Machine-learning estimates, not calculations

{"formula": "zinc-blende GaAs", "case": "Al at a site normally held by Ga and a single Y atom replacing Ga side by side", "xc": "ML-estimated HSE06", "fixed-charge binding energy (q = 0) [eV]": 0.01}
{"formula": "monoclinic HfO2", "case": "strontium in place of one hafnium atom beside arsenic on the oxygen site", "xc": "ML-estimated HSE06", "remark": "shallow levels aren't counted", "position of the -1/-2 level above the VBM [eV]": 3.12}
{"formula": "alpha-Al2O3", "case": "P at a site normally held by Al next to I on the O sublattice", "xc": "estimated HSE06", "remark": "shallow levels aren't counted", "+3/+1 level relative to the VBM [eV]": 4.18}
{"formula": "InGaZnO4", "sg": "P2/m", "case": "V_Zn defect adjacent to Sr at a site normally held by Ga, an ordered alloy", "xc": "estimated HSE06", "remark": "shallow levels aren't counted", "0/-2 thermodynamic level (from VBM) [eV]": 1.76}
{"formula": "4H-SiC", "case": "complex of Zr at a site normally held by C and As substituting for Si at nearest-neighbour separation", "xc": "surrogate HSE06", "binding energy at E_F = the conduction band's bottom [eV]": 0.65}
{"formula": "wurtzite AlN", "case": "single Ta atom replacing Al adjacent to substitutional O on the N site", "xc": "ML-HSE06", "fixed-charge binding energy for O_N(+1) + Ta_Al(0) → O_N–Ta_Al(+1) [eV]": 0.55}
{"formula": "SiO2", "sg": "P3221", "case": "interstitially diffusing P, q = +5, α-quartz", "xc": "estimated r2SCAN", "migration enthalpy [eV]": 1.97}
{"formula": "cubic In2O3", "case": "Nb_In substitutional defect adjacent to the Co_i defect", "xc": "ML-predicted HSE06", "binding energy when E_F lies at the host's own trapped hole's level [eV]": -1.73}
{"formula": "C", "case": "C-site Fe with an adjacent C vacancy, q = 0, diamond-cubic", "xc": "estimated HSE06", "diffusion barrier [eV]": 7.97}
{"formula": "wurtzite ZnO", "case": "1NN complex of one Zn atom in place of a host O atom with one Fe atom in place of a host Zn atom", "xc": "surrogate HSE06", "binding energy, neutral complex from neutral partners [eV]": 1.39}
{"formula": "wurtzite GaN", "case": "interstitially diffusing Sr in charge state +2", "xc": "ML-r2SCAN", "hopping barrier for long-range diffusion [eV]": 1.16}
{"formula": "beta-Ga2O3", "sg": "C2/m", "case": "V_Ga vacancy paired with interstitial copper", "xc": "ML-estimated HSE06", "binding energy (positive if they attract) (v_Ga(-3) + Cu_i(+1) → v_Ga–Cu_i(-2)) [eV]": 2.91}